# Values estimated by a neural network for real and hypothetical materials

ML-r2SCAN+rVV10 run on Br11SeSn5TlZn in R3m, rhombohedral finished: electron effective mass = 0.6 electron masses
ML-r2SCAN run on PtTe4 in R-3m, (10-11) surface finished: work function = 4.8 eV